Sc<sub>12</sub>Ti<sub>5</sub>Cu<sub>5</sub>Mo<sub>2</sub> [#71] by ML-DFT (r2SCAN) => reflectance (450 nm) 49.5 %
WAl<sub>2</sub>Fe [#65] by ML-DFT (r2SCAN) => reflectance (450 nm) 48.3 %
InSe<sub>2</sub> [#63] by ML-DFT (r2SCAN) => reflectance (450 nm) 35.9 %
Si4Ta2Cr3 [P-3m1] by ML-DFT (r2SCAN) => reflectance (450 nm) 48.5 %